Surrogate-model predictions

ML-predicted DFT-HSE06 gives Na substituting for Zr paired with a H interstitial (Na_{Zr}–H_{i}) in ordered Hf0.5Zr0.5O2 (Pc) (modeled as an ordered alloy) (remark: shallow levels aren't counted) a trap depth Ec − Et (0/2-) of 4.15 eV.